Compound	Space group	Functional	Result
Y2Ni4InGa3	P-4m2	ML-r²SCAN	interband ε2 (1 eV) 28.0
KTl3Cu2I6Cl6	No. 148	ML-r²SCAN+rVV10 shifted to the HSE06 gap	refractive index at 589 nm 2.24